| crystal | method | electron Schottky barrier [eV] |
|---|---|---|
| Li(110)/Pb-terminated PbTiO<sub>3</sub>(100) (tetragonal perovskite type) interface | ML-r2SCAN+rVV10 with HSE06 band edges | 0.5 |
| Ir(001) on LaPO4(001) (monazite structure) | ML-r2SCAN+rVV10 with HSE06 band edges | 3.9 |
| Tl(0001)/ZnTiO<sub>3</sub>(10−14) (ilmenite type) interface | ML-r2SCAN+rVV10 with HSE06 band edges | 0.9 |
| Nb(110) on LaInO3(100) (orthorhombic perovskite structure) | ML-r2SCAN+rVV10 with HSE06 band edges | 0.6 |
| TiN(001)/NaTaO<sub>3</sub>(120) (orthorhombic perovskite type) interface | ML-r2SCAN+rVV10 with HSE06 band edges | -0.3 |
| CoAl(110)/In<sub>2</sub>O<sub>3</sub>(11−20) (corundum structure) interface | ML-r2SCAN+rVV10 with HSE06 band edges | -0.7 |
| CuPd(110)/MgSiN<sub>2</sub>(010) (β-NaFeO2 type) interface | ML-r2SCAN+rVV10 with HSE06 band edges | 3.2 |
| Nb(110) on La-ended La2SiO5(010) (X1 oxyorthosilicate structure) | ML-r2SCAN+rVV10 with HSE06 band edges | 1.7 |
| Hf(0001)/SnO<sub>2</sub>(110) (rutile type) interface | ML-r2SCAN+rVV10 with HSE06 band edges | -0.5 |
| Cu(111)/GaPO<sub>4</sub>(01−12) (berlinite type) interface | ML-r2SCAN+rVV10 with HSE06 band edges | 2.5 |
| Cd(0001)/Al<sub>2</sub>SiO<sub>5</sub>(101) (andalusite type) interface | ML-r2SCAN+rVV10 with HSE06 band edges | 2.4 |
| La(001)/SnO<sub>2</sub>(110) (rutile type) interface | ML-r2SCAN+rVV10 with HSE06 band edges | -0.6 |
| Nb(110)/CaMoO<sub>4</sub>(001) (scheelite type) interface | ML-r2SCAN+rVV10 with HSE06 band edges | 0.6 |
| Ni(001) on Y2Si2O7(111) (thortveitite structure) | ML-r2SCAN+rVV10 with HSE06 band edges | 2.4 |
| Li(110)/Ta<sub>3</sub>N<sub>5</sub>(110) (pseudobrookite type) interface | ML-r2SCAN+rVV10 with HSE06 band edges | 0.1 |
| Tl(0001)/HfO<sub>2</sub>(210) (polar orthorhombic hafnia structure) interface | ML-r2SCAN+rVV10 with HSE06 band edges | 2.3 |
| Co(0001)/HfO<sub>2</sub>(−111) (baddeleyite structure) interface | ML-r2SCAN+rVV10 with HSE06 band edges | 2.1 |
| Bi(0001)/La<sub>2</sub>SiO<sub>5</sub>(100) (X1 oxyorthosilicate type) interface | ML-r2SCAN+rVV10 with HSE06 band edges | 3.3 |
| CuZn(110)/ZrO2-terminated BaZrO<sub>3</sub>(001) (cubic perovskite type) interface | ML-r2SCAN+rVV10 with HSE06 band edges | 1.8 |
| Al(111)/YTaO<sub>4</sub>(010) (M′-fergusonite type) interface | ML-r2SCAN+rVV10 with HSE06 band edges | 0.7 |
| Ru(0001)/GaN(11−20) (wurtzite type) interface | ML-r2SCAN+rVV10 with HSE06 band edges | 1.3 |
| Ru(0001)/TiO<sub>2</sub>(001) (anatase structure) interface | ML-r2SCAN+rVV10 with HSE06 band edges | 0.4 |
| Ag(111)/Ga<sub>2</sub>O<sub>3</sub>(01−12) (corundum structure) interface | ML-r2SCAN+rVV10 with HSE06 band edges | 1.4 |
| Be(0001)/Li<sub>2</sub>O(110) (antifluorite type) interface | ML-r2SCAN+rVV10 with HSE06 band edges | 3.5 |
| Cr(110) on BeO(11−20) (wurtzite structure) | ML-r2SCAN+rVV10 with HSE06 band edges | 4.8 |
| Sn(100)/SrF<sub>2</sub>(111) (fluorite type) interface | ML-r2SCAN+rVV10 with HSE06 band edges | 3.6 |
| Be(0001)/Ca-terminated CaSnO<sub>3</sub>(010) (orthorhombic perovskite type) interface | ML-r2SCAN+rVV10 with HSE06 band edges | 0.4 |
| Ti(0001)/SiO<sub>2</sub>(0001) (quartz structure) interface | ML-r2SCAN+rVV10 with HSE06 band edges | 2.1 |
| W(110)/K-terminated KMgF<sub>3</sub>(001) (cubic perovskite type) interface | ML-r2SCAN+rVV10 with HSE06 band edges | 5.6 |
| Ni(001) on AlN(10−10) (wurtzite structure) | ML-r2SCAN+rVV10 with HSE06 band edges | 3.2 |
| Pt(001) on NaTaO3(001) (orthorhombic perovskite structure) | ML-r2SCAN+rVV10 with HSE06 band edges | 1.0 |
| Ni(001)/ZnF<sub>2</sub>(110) (rutile type) interface | ML-r2SCAN+rVV10 with HSE06 band edges | 1.7 |